Surrogate-model predictions

Crystal; Theory; Remark; Ideal work of separation [J m⁻²]
tetragonal BaO2(001)/hexagonal BeO(10-10) stack; estimated r2SCAN+rVV10; -; 0.51
β-Ta2N(0001)/rhombohedral PtTe(0001) stack; estimated r2SCAN+rVV10; -; 2.47
hexagonal NbAu2(11-20)/orthorhombic V3B4(110) stack; estimated r2SCAN+rVV10; -; 3.92
orthorhombic Ag2SO4(011)/cubic antiperovskite Ca3PN(110) stack; estimated r2SCAN+rVV10; -; 1.94
Zr(0001) on KBr(001) (rock salt structure); estimated r2SCAN+rVV10; this method failed a lab check: a work of adhesion's change between two substrates; 0.65
cubic FeCo(110)/antiperovskite Ti3AlN(100) stack; estimated r2SCAN+rVV10; -; 3.99
cubic RuAl(110)/sulvanite-type Cu3TaTe4(110) stack; estimated r2SCAN+rVV10; this method failed a lab check: work of separation; 1.26
P63/mmc Nd(0001) on Im-3m W(110); estimated r2SCAN+rVV10; -; 3.26
tetragonal Ta5Ge3(110)/rhombohedral GeTe(11-20) stack; estimated r2SCAN+rVV10; this method failed a lab check: work of separation; 2.3
L12 VIr3(100)/cubic C(100) stack; estimated r2SCAN+rVV10; this method failed a lab check: work of separation; 6.79
TaN(10-10) (P-6m2)/hexagonal Zr5Al3C(10-10) stack; estimated r2SCAN+rVV10; -; 2.73
L12 ThRh3(110)/cubic AlAs(110) stack; estimated r2SCAN+rVV10; this method failed a lab check: work of separation; 3.46
cubic TiRu(100)/CsCl-type TbZn(111) stack; estimated r2SCAN+rVV10; -; 3.96
C15 HfMo2(110)/orthorhombic YGe3(010) stack; estimated r2SCAN+rVV10; -; 4.35
TiSi2(010) (Cmcm)/orthorhombic GeAsSe(001) stack; estimated r2SCAN+rVV10; this method failed a lab check: work of separation; 1.44
rhombohedral KBrO3(11-20)/orthorhombic BaNb2O6(010) stack; estimated r2SCAN+rVV10; -; 0.71
V(110)/Ca-terminated CaSnO3(010) (orthorhombic perovskite structure); estimated r2SCAN+rVV10; this method failed a lab check: a work of adhesion's change between two substrates; 1.82
tetragonal Nb3Si2(110)/cubic PtAl(110) stack; estimated r2SCAN+rVV10; -; 4.35
tetragonal MgSiAs2(101)/tetragonal SrS2(001) stack; estimated r2SCAN+rVV10; -; 1.03
Fm-3m DyH2(111) on P63mc ZnS(0001)A [4H polytype]; estimated r2SCAN+rVV10; this method failed a lab check: work of separation; 1.26
Ir(001)/S-terminated Ti2SC(0001) (211 MAX structure); estimated r2SCAN+rVV10; this method has passed no lab check, and failed one on pairs that react; 2.7
fcc Cu(110)/rock-salt NdN(100) stack; estimated r2SCAN+rVV10; this method failed a lab check: work of separation; 1.95
cubic KCl(110)/rock-salt KH(110) stack; estimated r2SCAN+rVV10; -; 0.29
α-Ga(001)/cubic Co2MnSi(110) stack; estimated r2SCAN+rVV10; -; 2.66